Estimates only: a machine-learned model predicted what each named method would give, and no value below is a calculation or measurement. Some random noise has been added.

With ML-r2SCAN, the work of separation (relaxed separated slabs minus the joined interface, per unit area, with the impurity on its preferred side) for the Ir(001)/Fe2P-type Pd2Si(10-11) stack with Cl at a coverage of 3/4 ML between the layers (remark: not checked against measurements) is 0.80 J/m².
Density functional theory with ML-r2SCAN+rVV10 puts the relaxed work of separation (cost per unit area of detaching the film, with the impurity on the more favourable face) for a film of Pd(001) on rock salt-type CaO(001) with 10.5 atoms of C per square nanometre at the interface (remark: this method failed a lab check: a work of adhesion's change between two substrates) at 1.0 J/m2.
In the case of the Cr(110)/Zr-ended SrZrO3(101) (orthorhombic perovskite structure) boundary decorated with B at a coverage of 0.75 ML (remark: this method failed a lab check: a work of adhesion's change between two substrates), the relaxed separation work from ML-r2SCAN+rVV10 is about 2.5 J/m2.
For the relaxed work of adhesion for Pd(001) bonded to TiN(001) (rock salt structure) with Ti at a coverage of 0.78 ML in between (remark: not checked against measurements), the ML-r2SCAN value is 2.72 J/m2.
The predicted work of separation (relaxed separated slabs minus the joined interface, per unit area, with the impurity on its preferred side) for the Ag(111)/TiN(001) (rock salt structure) interface with N at a dose of 1.0e15 cm^-2 (remark: this method has passed no lab check, and failed one on pairs that react), using ML-r2SCAN+rVV10, is 0.49 J/m2.
Turning to the Ni(001)/ZrO2(101) (tetragonal zirconia structure) boundary decorated with S at 0.20 monolayer coverage (remark: this method failed a lab check: a work of adhesion's change between two substrates), the ML-r2SCAN+rVV10 relaxed work of adhesion amounts to 0.5 J/m².
ML-r2SCAN+rVV10 | Si-ended V3Si(111) (A15 structure) covered first with P at a dose of 7.9e14 cm^-2 and then with Ag(001) (remark: this method has passed no lab check, and failed one on pairs that react) | relaxed separation work (lower of the values for leaving the impurity on the film or on the substrate) | 1.18 J/m2
Entry for Au(001) on B-ended aluminium diboride-type NbB2(0001) with 0.67 ML of B trapped beneath the film (remark: not checked against measurements): ML-r2SCAN relaxed work of separation = about 1.45 J/m².
Note on a layer of RuAl(110) on a substrate of YB2(10-11) (aluminium diboride structure) with 2.1 atoms/nm² of B sandwiched between them (remark: not checked against measurements): work of adhesion (energy per area to part the interface into relaxed surfaces, leaving the impurity where the energy is lower) with ML-r2SCAN is about 3.2 J/m2.
For a system consisting of an overlayer of Pt(111) on Ta3N5(110) (pseudobrookite structure) with 9.8 N atoms per square nanometre at the buried interface (remark: this method failed its lab check), the ML-r2SCAN+rVV10 relaxed separation work (lower of the values for leaving the impurity on the film or on the substrate) is 0.8 J/m².
Note that the ML-r2SCAN impurity-modified work of separation for Al(111) in contact with TiSi-ended Mn5Si3-type Ti5Si3(0001) across an interface containing 6.3 Si atoms per square nanometre (remark: not checked against measurements) is 1.77 J/m².
For Cu(111) on B-ended ZrB2(0001) (aluminium diboride structure) with an amount of Cl equivalent to 0.17 ML trapped beneath the film (remark: not checked against measurements), we find the ML-r2SCAN relaxed work of separation to be 1.8 J/m2.
The ML-r2SCAN+rVV10 number for the relaxed separation energy per unit area of N-ended ε-Fe2N-type Ta2N(-12-11) coated with Ag(111), with 1.1e15 atoms/cm² of O at the boundary (remark: this method has passed no lab check, and failed one on pairs that react) is 0.4 J/m2.
We report the ML-r2SCAN+rVV10 relaxed work of adhesion for AgMg(110) in contact with fluorite-type CoSi2(111) across an interface containing a sheet density of 4.9e14 N atoms per cm² (remark: this method has passed no lab check, and failed one on pairs that react) as about 2.9 J/m2.
Applied to Au(111) on rock salt-type NbN(001) with 3.8e14 Cl atoms per square centimetre between them (remark: not checked against measurements), ML-r2SCAN gives the relaxed work of separation (impurity left on the energetically preferred surface) as 0.04 J/m².
Estimated relaxed interfacial work of separation for the Fe(110)-on-NiGe(011) (MnP structure) interface carrying 4.7e14 atoms/cm² of Cl (remark: this method has passed no lab check, and failed one on pairs that react) (ML-r2SCAN+rVV10): 1.0 J/m2.
